# Properties predicted by machine learning for known or invented materials (not calculations)

With ML-r2SCAN with HSE06 band edges, we obtain for Pu on Y's site in Y2MgPuO6 (P21/c) (remark: further charges may be stable) a trap depth Ec − Et (0/-) of 0.68 eV.
With ML-r2SCAN+rVV10, we obtain for cubic RbI(100) on a cubic IrP3(110) substrate a closest atomic contact across the interface of 2.82 Å.
Calculations on LaLiSnS4 (P-1) with ML-r²SCAN yield an electron polaron binding energy Ep of 77 meV.
Calculations on VFeCoPt (Pmmm) with ML-r²SCAN yield an elastic modulus c66 of 154.5 GPa.
With ML-DD-r2SCANH with spin-orbit coupling, we obtain for Ga2HfO5 (Cc) an offset of the lowest direct gap above the band gap computed with DD-r²SCANH of 0.030 eV.
With ML-r²SCAN, we obtain for Mg2Rh2In (P4/mbm) a spectral reflectance R(λ) at 450 nm of 47.1 %.
Calculations on SrLa2SnN (P4/mmm) with ML-r²SCAN yield a cohesive energy of the solid of 4.65 eV atom⁻¹.
With ML-r²SCAN, we obtain for Na4MgCr4Te9 (P3m1) a crystal density of 5.10 g/cm3.